Calculated results with some random noise added

approximate HSE run on wurtzite GaN (P63mc), B on Ga's site next to C on N's site finished: association energy for neutral defects (energy released on pairing) = 0.72 eV